Neural-network predictions for known or invented materials (not first-principles results):

With ML-DD-RSH-CAM, we obtain for a substitutional Si impurity at the B site in Mg3GaBN4 [No. 1] (remark: further charges may be stable) a (+/0) level relative to the valence band maximum of 3.4 eV.

With ML-r2SCAN+rVV10, we obtain for the Ag(111)/VSi-terminated V3Si(001) (A15 type) interface (remark: this method failed a lab check) a separation work of 2.6 J m-2.

With ML-DD-RSH-CAM, we obtain for a vacant Cu site in Cu3N4S3Br3 [No. 62] (remark: further charges may be stable) a (0/−) level relative to the valence band maximum of 0.9 eV.

Calculations on Pn-3m SiC2N4(110) on C2/m Ga2O3(100) with ML-r2SCAN+rVV10 (remark: this method failed a lab check) yield an ideal work of separation (W_sep) of 0.4 J m-2.

Calculations on Ta3N4 [No. 119] with ML-r2SCAN yield a shear modulus of 187 GPa.

Calculations on CaAg8Cd3Mg12Ga8S32 [No. 1] with ML-r2SCANh yield an E_f of -1.1 eV atom⁻¹.

With ML-r2SCAN, we obtain for Nb6Mo3PtIn2 [No. 2] a plasma frequency ωp of 2.7 eV.

With ML-r2SCAN, we obtain for La2IrCu3Al4 [No. 115] a plasma frequency ωp of 4.0 eV.

With ML-r2SCAN, we obtain for CoGa on ZnTe(110) an areal energy density of the interface of 1.0 J m-2.

Calculations on the junction between LaAl0.25Y0.75O3 and SrZrO3, coherently strained to (001)-oriented SrTiO3 with an ML model of a dielectric-dependent hybrid + spin-orbit coupling (remark: this method failed a lab check) yield a valence band step from SrZrO3 to LaAl0.25Y0.75O3 of 0.5 eV.

Calculations on the (013) facet of YPd2In [No. 62] with ML-r2SCAN yield a γ_surf of 1.2 J m-2.

Calculations on Pd2Ga on ZnSe(110) with ML-r2SCAN yield an areal energy density of the interface of 1.1 J m-2.

With ML-r2SCAN, we obtain for Sc2SiSb [No. 63] a resistivity ρ at 300 K of 34 μΩ cm.

With ML-r2SCAN, we obtain for the (11-2) facet of Fe2CoIn8 [No. 12] a γ_surf of 0.7 J m-2.

Calculations on the (10-1) facet of BaAlSiN3 [No. 4] (from the bulk band edges) with ML-HSE06 yield an ionization potential of 3.3 eV.

Calculations on Nb2Co2InSb [I-42d] with ML-r2SCAN yield a CBM effective mass of 1.0 m0.